Surrogate-model predictions

Calculations on the Si-on-Ge substitution in the first coordination shell of Zn at a site normally held by Ge in quartz-type GeO2 with ML-HSE06 yield a complex binding energy, Si_Ge(0) + Zn_Ge(0) → Si_Ge–Zn_Ge(0) of 0.39 eV.